Ba7Ca2Ge14Ir7Na5 (space group #107) was studied in ML-r2SCAN, where its unscreened plasma energy of free electrons equals 2.31 eV. Within ML-r2SCAN, NbNi (space group Pnma) is found to have a unscreened plasma energy of free electrons of 3.43 eV. Ag12Fe5HfY2 (space group #123) was studied in ML-r2SCAN, where its unscreened plasma energy of free electrons equals 3.60 eV. Within ML-r2SCAN, La3ScSi2 (space group #20) is found to have a unscreened plasma energy of free electrons of 1.73 eV. Within ML-r2SCAN, Al2Rh3Zn (space group P63/mmc) is found to have a unscreened plasma energy of free electrons of 4.99 eV. Bi2LaPd2Sr (space group #164) was studied in ML-r2SCAN, where its unscreened plasma energy of free electrons equals 3.12 eV. Within ML-r2SCAN, Au2Ni3Zn4 (space group #59) is found to have a unscreened plasma energy of free electrons of 5.51 eV. Within ML-r2SCAN, BaRhBN (space group P4/nmm) is found to have a unscreened plasma energy of free electrons of 4.38 eV. Within ML-r2SCAN, Ge32Hf12Ni3Ti (space group #225) is found to have a unscreened plasma energy of free electrons of 3.07 eV. Th4GaN2 (space group Cmcm) was studied in ML-r2SCAN, where its unscreened plasma energy of free electrons equals 2.91 eV. BRe2Ta (space group #63) was studied in ML-r2SCAN, where its unscreened plasma energy of free electrons equals 4.07 eV. Within ML-r2SCAN, CuGa2Pt3 (space group #26) is found to have a unscreened plasma energy of free electrons of 4.84 eV. Al7B8HfNb6Ta11 (space group #148) was studied in ML-r2SCAN, where its unscreened plasma energy of free electrons equals 2.55 eV. Ce5In3Ga2Ag10 (space group P3m1) was studied in ML-r2SCAN, where its unscreened plasma energy of free electrons equals 2.41 eV. Within ML-r2SCAN, VCo2Al3 (space group P4/mmm) is found to have a unscreened plasma energy of free electrons of 2.91 eV. Within ML-r2SCAN, Hf6InN4 (space group #63) is found to have a unscreened plasma energy of free electrons of 3.20 eV. Ta4As3 (space group I-43d) was studied in ML-r2SCAN, where its unscreened plasma energy of free electrons equals 3.07 eV. Within ML-r2SCAN, As4Co3P2Ru3Zr3 (space group #119) is found to have a unscreened plasma energy of free electrons of 2.67 eV. Within ML-r2SCAN, Y10NiAl3 (space group P63/mmc) is found to have a unscreened plasma energy of free electrons of 1.57 eV. Within ML-r²SCAN+rVV10, Bi3C2CaSc2 (space group #84) is found to have a unscreened plasma energy of free electrons of 3.94 eV. Within ML-r2SCAN, Ti3B2 (space group P63/mmc) is found to have a unscreened plasma energy of free electrons of 2.99 eV. Au4GePd4 (space group #139) was studied in ML-r2SCAN, where its unscreened plasma energy of free electrons equals 5.33 eV. Within ML-r2SCAN, Fe6Co2V (space group I4/mmm) is found to have a unscreened plasma energy of free electrons of 4.69 eV. Within ML-r2SCAN, P3PtSc8Se4 (space group #166) is found to have a unscreened plasma energy of free electrons of 2.46 eV.